Task: estimate the ML-r2SCAN meta-GGA result for Nb$_{4}$FeSiNiIr$_{3}$ in Cm.
Answer: Poisson ratio 0.329

Q: What does ML-r2SCAN meta-GGA give for Pu$_{5}$In in Cmmm?
A: The Poisson ratio is 0.235.

Task: estimate the ML-r2SCAN meta-GGA result for Y3Au2AgMg3 in P-62m.
Answer: Poisson ratio 0.346

Task: estimate the ML-r2SCAN meta-GGA result for Ag6TaNbSe8 in Fddd.
Answer: Poisson ratio 0.328

Q: What does ML-r2SCAN meta-GGA give for LiMnAu$_{6}$ in Fm$\bar{3}$m?
A: The Poisson ratio is 0.409.

Q: What does ML-r2SCAN+rVV10 give for Mg$_{4}$ZnTe$_{2}$Se$_{5}$ in I$\bar{4}$?
A: The Poisson ratio is 0.355.

Task: estimate the ML-r2SCAN meta-GGA result for CaRhCu in Imma.
Answer: Poisson ratio 0.327

Q: What does ML-r2SCAN meta-GGA give for Y$_{5}$Ge$_{4}$ in C2/m?
A: The Poisson ratio is 0.244.

Task: estimate the ML-r2SCAN meta-GGA result for Sr$_{5}$Pt$_{2}$O$_{9}$(O$_{2}$) in C2/c.
Answer: Poisson ratio 0.315

Task: estimate the ML-r2SCAN meta-GGA result for ZrNiBi$_{5}$ in P4/mmm.
Answer: Poisson ratio 0.402

Q: What does ML-r2SCAN+rVV10 give for Ba$_{4}$CeO$_{6}$ in R$\bar{3}$c?
A: The Poisson ratio is 0.309.

Task: estimate the ML-r2SCAN meta-GGA result for HfAu$_{2}$Al in Fm$\bar{3}$m.
Answer: Poisson ratio 0.440

Task: estimate the ML-r2SCAN meta-GGA result for ZrCo$_{2}$Cu in P4/mmm.
Answer: Poisson ratio 0.285

Q: What does ML-r2SCAN meta-GGA give for CuPtPTe$_{2}$ in Cmc2$_{1}$?
A: The Poisson ratio is 0.313.

Q: What does ML-r2SCAN+rVV10 give for bismuth(III) bromide in R$\bar{3}$?
A: The Poisson ratio is 0.268.

Task: estimate the ML-r2SCAN meta-GGA result for TiNbSb in I4/mmm.
Answer: Poisson ratio 0.361

Q: What does ML-r2SCAN+U give for Ba$_{2}$Mn(SO$_{3}$)$_{2}$Cl$_{2}$ in P2$_{1}$/c?
A: The Poisson ratio is 0.295.

Task: estimate the ML-r2SCAN meta-GGA result for SrRhPdSi$_{2}$ in I$\bar{4}$m2.
Answer: Poisson ratio 0.292

Q: What does ML-r2SCAN meta-GGA give for In$_{3}$SeS$_{3}$ in I$\bar{4}$3m?
A: The Poisson ratio is 0.308.

Q: What does ML-r2SCAN meta-GGA give for HfZn$_{2}$CoIr$_{2}$ in Cmmm?
A: The Poisson ratio is 0.308.

Q: What does ML-r2SCAN meta-GGA give for Tb$_{4}$Mg$_{5}$Zn$_{2}$Cu$_{8}$Ag in R32?
A: The Poisson ratio is 0.354.

Task: estimate the ML-r2SCAN meta-GGA result for YMoSi$_{2}$ in Pnma.
Answer: Poisson ratio 0.235

Task: estimate the ML-r2SCAN meta-GGA result for SrAgB9O15 in R3c.
Answer: Poisson ratio 0.352

Q: What does ML-r2SCAN meta-GGA give for CeTm$_{3}$Ga$_{17}$Ni$_{6}$Pd$_{3}$ in Cc?
A: The Poisson ratio is 0.279.